Neural-network predictions for materials that may not exist:

Calculations on Al3InSe4S2 (I4_1md) with ML-r2SCAN+rVV10 (remark: without LO-TO splitting) yield a highest zone-center phonon frequency of 497 cm⁻¹.
With ML-r²SCAN, we obtain for the Au(Cd) alloy at 600 K a free energy of segregation to grain boundaries of -0.2 eV.
Calculations on KSrLaSiO5 (Ima2) with ML-r²SCAN yield a bulk modulus of 87 GPa.
With ML-r2SCAN with HSE06 band edges, we obtain for ZrMo2 on α-Ga2O3(0001) (remark: this method failed a lab check) an electron barrier of 0.2 eV.
Calculations on Li6CoCl8 (Fm-3m) with ML-r2SCAN+U and HSE06 yield an electronic permittivity of 2.9.
Calculations on a substitutional Al impurity at the Si site in Mg2B24Si (P-4n2) with ML-HSE (remark: further charges may be stable) yield a transition level above valence band (0/-1) of 0.5 eV.
Calculations on Fr2TlFeBr6 (Cm) with ML-r2SCAN+rVV10 yield a predicted band gap of 1.2 eV.
With ML-r2SCAN with HSE06 band edges, we obtain for a film of Nb2AlC on diamond(110) (remark: this method failed a lab check) an electron barrier of 4.4 eV.
Calculations on InRhPtGa (F-43m) with ML-r²SCAN yield a plasma frequency of 6.5 eV.
Calculations on HgZnS2(210) (Pmn2_1) (from the bulk band edges) with ML-r²SCAN yield an ionization potential of 5.9 eV.
With ML-r2SCAN+rVV10, we obtain for the Ag–Se antisite pair in Ag2PSe3 (P2_1/m) (charge: 0) an energy to exchange two nearby atoms of 1.8 eV.
With ML-r²SCAN, we obtain for Ba2Ni3ZnGe4 (P2/m) a plasma frequency of 3.7 eV.
Calculations on a crystalline W3ZrN4 gate electrode on a-HfO2, with 7 interfacial O atoms per nm² with ML-r²SCAN (remark: a learned potential made the glass; this method failed a lab check) yield an effective work function of 4.8 eV.
With ML-r²SCAN, we obtain for CrNb3In2C2 (P3m1) a predicted band gap of 0.0 eV.
Calculations on LaCuBeAl2S7 (P3_1) with ML-r²SCAN yield a bulk modulus of 65 GPa.
With ML-r2SCAN+rVV10, we obtain for CoAl(110) on YPO4(100) (remark: this method failed a lab check) a work of separation of 0.8 J/m².